ML-r²SCAN with HSE06 band edges predicts that Se on Hg's site in CsHgAlSe3 (C2/c) (in the growth that favours it most) (remark: further charges may be stable) has a formation energy with Fermi level in mid gap of 0.97 eV.
ML-r2SCAN meta-GGA predicts that orthorhombic As2O5 (Cmcm) has an electronic permittivity of 3.45.
ML-r2SCAN meta-GGA gives hexagonal TbCuIn intermetallic (P-62m) a phonon-limited resistivity at 300 K of 31.1 μΩ cm.
ML-r²SCAN+rVV10 with HSE06 band edges predicts that Pd(001) deposited on ThO2(111) has an electron barrier of 3.06 eV.
ML-RPBE predicts that the (114) facet of tetragonal ZrNi5Pt2 intermetallic (I4/mmm) has an adsorption energy of CH3 by RPBE of 0.50 eV.
ML-r2SCAN meta-GGA predicts that amorphous Hf29B53H18 (density 2.310 g/cm³) (remark: a learned potential made the glass) has a static dielectric constant of 16.8.
ML-r²SCAN+rVV10 with HSE06 band edges predicts that orthorhombic Sb2Se3(100) on monoclinic As2Se3(010) has a valence offset (film less substrate) of 0.14 eV.
ML-HSEsol gives orthorhombic Zn5InGaS8 (zinc indium gallium sulfide) (Fmm2) (remark: without LO-TO splitting) a highest zone-center phonon frequency of 377 cm-1.